Rough figures, taken from calculations and perturbed at random.

If approximate HSE06 is used for Be in place of Ge or Si at the interface of Si on Si0.75Ge0.25(001) (1.66×10¹⁴ per cm²) (remark: the alloy is an ordered stand-in), the resulting partition energy (inside Si less inside Si0.75Ge0.25) is about 0.2 eV.
In approximate HSE06, the partition energy (inside In0.5Al0.5P less inside In0.5Ga0.5P) associated with Cl as an interstitial at the interface of In0.5Al0.5P on In0.5Ga0.5P(001) (1.55×10¹⁴ per cm²) is about -0.03 eV.
The short answer is that the approximate HSE06 partition energy (inside GaAs less inside Ge) for Li (interstitial) at the boundary between the GaAs layer and the underlying Ge(001) (1.55×10¹⁴ per cm²) is 0.04 eV.
For Cu (interstitial) at the boundary between the Si0.75Ge0.25 layer and the underlying Si(001) (1.69×10¹⁴ per cm²) (remark: the alloy is an ordered stand-in), approximate HSE06 gives the partition energy (inside Si0.75Ge0.25 less inside Si) as -0.02 eV.
The entry for Sn in place of Ge or Si at the interface of Si on Si0.75Ge0.25(001) (1.66×10¹⁴ per cm²) (remark: the alloy is an ordered stand-in) records the approximate HSE06 partition energy (inside Si less inside Si0.75Ge0.25) as about 0.0 eV.
Result for substitutional Be on the Al or Ga site at the Al0.25Ga0.75As/GaAs(001) heterointerface (1.56×10¹⁴ per cm²), approximate r2SCAN level, partition energy (inside Al0.25Ga0.75As less inside GaAs): about 0.09 eV.
For reference, the approximate r2SCAN partition energy (inside Ge less inside Si0.25Ge0.75) for substitutional Bi on Ge or Si sites at the Ge/Si0.25Ge0.75(001) interface (1.59×10¹⁴ per cm²) (remark: the alloy is an ordered stand-in) is 0.09 eV.
With the approximate r2SCAN functional, the partition energy (inside In0.25Ga0.75N less inside GaN) for S in place of N at the interface of In0.25Ga0.75N on GaN(0001) (2.85×10¹⁴ per cm²) works out to -0.29 eV.
